At the ML-r2SCAN+rVV10 with HSE06 band edges level, In(101) on AlF3(01−12) (rhombohedral trifluoride structure) shows an n-type barrier height of 1.4 eV.
At the ML-r2SCAN+rVV10 with HSE06 band edges level, Li(110) bonded to baddeleyite-structured ZrO2(001) shows an n-type barrier height of 0.6 eV.
At the ML-r2SCAN+rVV10 with HSE06 band edges level, Ta(110) on ZnWO4(010) (wolframite structure) shows an n-type barrier height of 0.4 eV.
According to ML-r2SCAN+rVV10 with HSE06 band edges, Cu3Au(111) on LiCl(001) (rock salt structure) has an n-type barrier height of 4.2 eV.